Machine-learning estimates (not first-principles results):

With ML-r²SCAN, we obtain for LaPd₂Au₃ (space group Imm2, no. 44) a plasma frequency of 3.05 eV.
Calculations on Ga₄Si (space group Pmma, no. 51) with ML-r²SCAN yield a plasma frequency of 8.37 eV.
With ML-r²SCAN, we obtain for Y₅In₄Au₂ (space group R3̄m, no. 166) a plasma frequency of 2.96 eV.
Calculations on Sr₄Au₂Al₃ (space group C2/m, no. 12) with ML-r²SCAN yield a plasma frequency of 2.95 eV.
Calculations on Y28Cu7Sn8TeRu2 (space group P21/m) with ML-r2SCAN+rVV10 yield a plasma frequency of 1.28 eV.
With ML-r²SCAN, we obtain for Np₂ScP₂Se (space group P6₃/mmc, no. 194) a plasma frequency of 2.10 eV.
With ML-r²SCAN, we obtain for HfPt2Cu (space group Pmmn) a plasma frequency of 5.04 eV.
Calculations on Al₂ZrSrN (space group P4/mmm, no. 123) with ML-r²SCAN yield a plasma frequency of 3.88 eV.
With ML-r²SCAN, we obtain for Mg₆Co₃Pt₂Rh (space group R3m, no. 160) a plasma frequency of 4.08 eV.
Calculations on SmVFe₂B₈ (space group Cc, no. 9) with ML-r²SCAN yield a plasma frequency of 1.53 eV.
Calculations on Al₂CrZn₃ (space group Cmmm, no. 65) with ML-r²SCAN yield a plasma frequency of 3.70 eV.
Calculations on CoAl₂Si₂ (space group C2/m, no. 12) with ML-r²SCAN yield a plasma frequency of 4.26 eV.
Calculations on Th₁₃N₁₄ (space group P1̄, no. 2) with ML-r2SCAN, from the Fermi surface yield a mean intraband plasma frequency of 3.69 eV.
Calculations on MgPdCu₂ (space group P4/mmm, no. 123) with ML-r²SCAN yield a plasma frequency of 6.30 eV.
Calculations on La₄GeN₂ (space group Cmcm, no. 63) with ML-r²SCAN yield a plasma frequency of 2.30 eV.
Calculations on La₂Cu₃TlSb₄ (space group P4̄m2, no. 115) with ML-r²SCAN yield a plasma frequency of 3.98 eV.